Formula & Symmetry & Theory & Compression modulus [GPa] \\
\hline
orthorhombic Mg2CdTe3 & Imm2 & ML-r²SCAN+rVV10 & 39.7 \\
monoclinic ZnSiS4 & P21/c & ML-DFT (r2SCAN) & 23.8 \\
orthorhombic SnNi2Gd6 & Immm & ML-DFT (r2SCAN) & 55 \\
Ag2Zn3Ga8 & Immm & ML-DFT (r2SCAN) & 69 \\
Ti4Al8V4Si3C3 & Pmmn & ML-DFT (r2SCAN) & 153 \\
hexagonal TaGe4N7 & P63mc & ML-DFT (r2SCAN) & 195 \\
trigonal InCdLiSb2 & P-3m1 & ML-r²SCAN+rVV10 & 38.8 \\
LaRu2GaMg & R-3m & ML-DFT (r2SCAN) & 102 \\
LiInS2 & R-3m & ML-r²SCAN+rVV10 & 59 \\
orthorhombic RhNiW & Amm2 & ML-DFT (r2SCAN) & 291 \\
Hf3Ni2Te & P63/m & ML-DFT (r2SCAN) & 119 \\
Ca(Rh2H4)2(GaH4)2 & C2/m & ML-r²SCAN+rVV10 & 46.2 \\
tetragonal FeSc7Hf2C8 & P4/mbm & ML-DFT (r2SCAN) & 159 \\
trigonal NiMoSb8 & P-31c & ML-DFT (r2SCAN) & 78 \\
monoclinic TbNaP4O12 & P21/c & ML-r²SCAN+U & 59 \\
KSc2OTe2 & P4/mmm & ML-DFT (PBEsol) & 47.0 \\